Formula  Method  Spacing [Å]
Ir(111) on Sb2O3(100) (valentinite structure)  ML-r2SCAN+rVV10  2.2
Ag(001) on CoSi(001) (FeSi structure)  ML-r2SCAN+rVV10  2.1
Al3Sc(111) on In2O3(110) (bixbyite structure)  ML-r2SCAN+rVV10  1.5
La(001)–K-terminated KMgF₃(001) interface  ML-r2SCAN+rVV10  3.0